Values estimated by a neural network:

* Np2SiBi2P in P21: ML-r2SCAN+rVV10 optical dielectric constant (imaginary part, 633 nm) 18
* trigonal BaMg3Al8 in P3m1: ML-DFT-r2SCAN optical dielectric constant (imaginary part, 633 nm) 28
* tetragonal Ho2PtRh3Al4 in P-4m2: ML-DFT-r2SCAN optical dielectric constant (imaginary part, 633 nm) 16
* trigonal AuAlP in P3m1: ML-r2SCAN+rVV10 optical dielectric constant (imaginary part, 633 nm) 8
* trigonal Sr4Co3NiGe4 in P3m1: ML-r2SCAN+rVV10 optical dielectric constant (imaginary part, 633 nm) 11
* tetragonal ScYAu2 in P4/mmm: ML-DFT-r2SCAN optical dielectric constant (imaginary part, 633 nm) 6
* rhombohedral Hf5In2C3 in R-3m: ML-DFT-r2SCAN optical dielectric constant (imaginary part, 633 nm) 18
* rhombohedral Au2TeBi in R-3m: ML-DFT-r2SCAN optical dielectric constant (imaginary part, 633 nm) 21
* orthorhombic Ca2Ru3Si4 in Fmmm: ML-DFT-r2SCAN optical dielectric constant (imaginary part, 633 nm) 15
* rhombohedral ZnInAg4 in R3m: ML-DFT-r2SCAN optical dielectric constant (imaginary part, 633 nm) 12
* Li4IrPtAg2 in P2/m: ML-DFT-r2SCAN optical dielectric constant (imaginary part, 633 nm) 17
* orthorhombic Ba5Mg2Zn in Pbam: ML-DFT-r2SCAN optical dielectric constant (imaginary part, 633 nm) 8